# Approximate values from a learned model for real and hypothetical materials (not first-principles results)

- Ti2Hf5N8 (space group Cmcm): ML-r²SCAN D(EF) 0.27 per eV per atom
- C4H4Mn3O10P2 (space group P-1): ML-r²SCAN+U upper limit of the phonon spectrum 3271 cm-1